C₂H₃TlN₈O₂ (P1̄, #2) by ML-r2SCAN with spin–orbit coupling -> magnitude of the conduction-band spin splitting 0.0 meV
Na₂PdBr₄ (sodium palladium bromide) (P4/ncc, #130) by ML-r2SCAN with spin–orbit coupling -> magnitude of the conduction-band spin splitting 0.0 meV
Ca3Ce2TiN6 (C2/m) by ML-r2SCAN with spin–orbit coupling -> magnitude of the conduction-band spin splitting 0.0 meV
K₄SnI₃Br₂Cl (P2₁, #4) by ML-r2SCAN with spin–orbit coupling -> magnitude of the conduction-band spin splitting 10.5 meV
C₄H₁₂O₃Si (P2₁/c, #14) by ML-r2SCAN with spin–orbit coupling -> magnitude of the conduction-band spin splitting 0.0 meV
SrLa2Se4 (Cmcm) by ML-r2SCAN with spin–orbit coupling -> magnitude of the conduction-band spin splitting 0.0 meV
Cs2KCd2Cl7 (I4/mmm) by ML-r2SCAN with spin–orbit coupling -> magnitude of the conduction-band spin splitting 0.0 meV
SrGeN₂ (Cmce, #64) by ML-r2SCAN with spin–orbit coupling -> magnitude of the conduction-band spin splitting 0.0 meV
BaZrSe₄ (barium zirconium selenide) (C2/c, #15) by ML-r2SCAN with spin–orbit coupling -> magnitude of the conduction-band spin splitting 0.0 meV
Na₄TlIn₃O₈ (sodium thallium indium oxide) (R3̄m, #166) by ML-r2SCAN with spin–orbit coupling -> magnitude of the conduction-band spin splitting 0.0 meV
SrLa₂Ti₃O₁₀ (strontium lanthanum titanium oxide) (Cmcm, #63) by ML-r2SCAN with spin–orbit coupling -> magnitude of the conduction-band spin splitting 0.0 meV
Sr₂ZnS₃ (strontium zinc sulfide) (Pnma, #62) by ML-r2SCAN with spin–orbit coupling -> magnitude of the conduction-band spin splitting 0.0 meV
CsMn(BF₄)₃ (Cm, #8) by ML-r2SCAN with spin–orbit coupling -> magnitude of the conduction-band spin splitting 0.0 meV
Ba₆P₂S₃ (C2/m, #12) by ML-r2SCAN with spin–orbit coupling -> magnitude of the conduction-band spin splitting 0.0 meV
FrAsOF4 (C2/c) by ML-r2SCAN with spin–orbit coupling -> magnitude of the conduction-band spin splitting 0.0 meV
KCeCuSe₃ (potassium cerium copper selenide) (P2₁/m, #11) by ML-r2SCAN with spin–orbit coupling -> magnitude of the conduction-band spin splitting 0.0 meV